ML-r2SCAN gives TaIrSi (space group Pnma) a reflectance (633 nm) of 53.8 %. ML-r2SCAN gives LaTiNi2 (space group Pmc21) a states at the Fermi level of 0.79 per eV per atom.